Ca15SnSe6S10 (Im-3m), Au on S's site / an ML model of the study of a defect (r2SCAN+rVV10, against HSE06's band edges, with one trapped carrier's self-interaction removed) (remark: further charges may be stable) / energy of formation of the defect with the Fermi energy at the gap centre, in the growth limit that favours it 1.8 eV
orthorhombic BiInSr (Pnma) / ML-PBEsol + SOC / bulk resistivity at room temperature 78 μΩ-cm